A fitted model's guesses for possibly hypothetical materials (not simulated directly):

Calculations on the Sc-Ni-Os compound Sc3Ni2Os4 (C2/m) with ML-r2SCAN, quasi-harmonic to first order yield an average linear CTE at 300 K (r2SCAN) of 7.3 ppm/K.
Calculations on the junction between InxAl1−xN (x = 0.125) and AlxGa1−xN (x = 0.875), coherently strained to (0001)-oriented In0.125Ga0.875N with ML-HSE06 with spin–orbit coupling (remark: this method failed a lab check) yield a conduction band offset of Al0.875Ga0.125N with respect to In0.125Al0.875N of 0.43 eV.
Calculations on the (110) surface of Sc-Y-Ti compound ScYTi4 (F-43m) with ML-DFT (r2SCAN) yield a surface energy of 1.54 J/m^2.
With ML-r2SCAN+U, we obtain for Cu8V7WO32 (copper vanadium tungsten oxide) (P-1) a mh of 4.9 mₑ.
With ML-DFT (r2SCAN), we obtain for the (20-21) surface of Sc2NpO6 (scandium neptunium oxide) (P321) a surface energy of 1.12 J/m^2.
With ML-r2SCAN+rVV10, we obtain for ScAgBi2 (P4/nmm) a predicted bandgap of 0.00 eV.
Calculations on amorphous Ti64Ta25La11 oxide with ML-DFT (r2SCAN) (remark: a learned potential made the glass) yield a dielectric constant κ (static) of 27.1.
With ML-hybrid DFT (HSE06), we obtain for gallium(I) selenide (P2_1/c) a predicted bandgap of 0.04 eV.